IIRC the ML-estimated formation enthalpy of HgYOF3 is around -3.0 eV per atom.